Compound  Functional  Remark  Electron injection barrier [eV]
interface between NiAs and AlN(10-10)  ML-r2SCAN with HSE06 band edges  this method failed a lab check  2.78
interface between Pt3Sn and Ge(001)  ML-r2SCAN with HSE06 band edges  this method failed a lab check  0.66
interface between ScIr and AlN(10-10)  ML-r2SCAN with HSE06 band edges  this method failed a lab check  2.49
interface between ScSn2 and 4H-SiC(000-1)  ML-r2SCAN with HSE06 band edges  this method failed a lab check  1.46
VRh on Ga2AsP(110)  ML-r2SCAN with HSE06 band edges  this method failed a lab check  1.02
interface between Zr5Si3 and c-BN(110)  ML-r2SCAN with HSE06 band edges  this method failed a lab check  2.92
interface between ReB2 and AlN(0001)  ML-r2SCAN with HSE06 band edges  this method failed a lab check  1.93
IrSn on Si(001), with segregated Se  ML-r2SCAN with HSE06 band edges  this method failed a lab check  0.48
interface between Mo3S4 and diamond(111)  ML-r2SCAN with HSE06 band edges  this method failed a lab check  3.95
interface between IrSn and GaN(000-1)  ML-r2SCAN with HSE06 band edges  this method failed a lab check  1.51
interface between FeAl and ZnO(0001)  ML-r2SCAN with HSE06 band edges  this method failed a lab check  -0.81
YCu2 on c-BN(110)  ML-r2SCAN with HSE06 band edges  this method failed a lab check  2.54
interface between Y5Si3 and diamond(001)  ML-r2SCAN with HSE06 band edges  this method failed a lab check  4.24
interface between VPt and SiGe(001)  ML-r2SCAN with HSE06 band edges  this method failed a lab check  0.76
interface between Ti3Au and AlGaSb2(001)  ML-r2SCAN with HSE06 band edges  this method failed a lab check  0.47
interface between YS and H-terminated diamond(111)  ML-r2SCAN with HSE06 band edges  this method failed a lab check  4.14